Machine-learning estimates, not calculations

compound; theory; remark; work of separation [J/m²]
P63/mmc Zn(0001) on Pbcn W2C(111); ML-estimated r²SCAN+rVV10; -; 3.06
TiN(001)/W-terminated W2B(001) stack; ML-estimated r²SCAN+rVV10; this method has passed no lab check, and failed one on pairs that react; 3.25
cubic Laves phase LuIr2(111) deposited on antifluorite Ir2P(111); ML-estimated r²SCAN+rVV10; -; 3.86
cubic perovskite KTaO3(110) deposited on tetragonal Sr2TiO4(001); ML-estimated r²SCAN+rVV10; -; 0.74
Ni(001)/C49-type TiSi2(001) stack; ML-estimated r²SCAN+rVV10; this method has passed no lab check, and failed one on pairs that react; 4.49
hexagonal Nb2GaC(10-10) deposited on rutile-type RuO2(100); ML-estimated r²SCAN+rVV10; -; 2.7
cubic YH2(111) deposited on rhombohedral RbLaSe2(10-14); ML-estimated r²SCAN+rVV10; this method failed a lab check: work of separation; 0.59
cubic Co2MnSi(110) deposited on orthorhombic CaZrO3(010); ML-estimated r²SCAN+rVV10; this method failed a lab check: work of separation; 1.39
TaN(11-20) (P-6m2) deposited on Mn5Si3-type Ti5Si3(0001); ML-estimated r²SCAN+rVV10; -; 4
cubic LaPd3(111) deposited on rhombohedral SnSb2Te4(0001); ML-estimated r²SCAN+rVV10; this method failed a lab check: work of separation; 1.32
cubic LiZn(111) deposited on trigonal Sb2Te(0001); ML-estimated r²SCAN+rVV10; -; 1.05
Pm-3m RuAl(100) on Fm-3m KH(100); ML-estimated r²SCAN+rVV10; this method failed a lab check: work of separation; 1.54